* CsHf₄O₇N [C2/c]: ML-DFT (r2SCAN) bulk modulus 64 GPa
* cubic ScPt₃(110)/cubic SiGe(110) junction: ML-r2SCAN+rVV10 (remark: this method failed a lab check) work per unit area to separate the interface into two free surfaces 4.03 J m⁻²
* RbCeHgO3 [P-1], (001) surface: ML-DFT (r2SCAN) ionization potential 2.89 eV
* amorphous W₆₀Ir₂₉Pt₁₁: ML-DFT (r2SCAN) (remark: a learned potential made the glass; the modulus is about 15% above a fully relaxed glass's) modulus of elasticity 216 GPa
* XeH₃ [P2₁/c]: ML-hybrid DFT (HSE06) predicted energy gap 5.39 eV
* Na₃Sb₄F₁₅ [P1̄]: ML-hybrid DFT (HSE06) predicted energy gap 5.79 eV
* V₂IrPd (100) surface [P4/mmm]: ML-DFT-PBEsol γ_surf 2.81 J m⁻²
* amorphous 96.4WO₃–3.6Al₂O₃ (mol%): ML-r2SCAN+rVV10 (remark: a learned potential made the glass) modulus of elasticity 38.3 GPa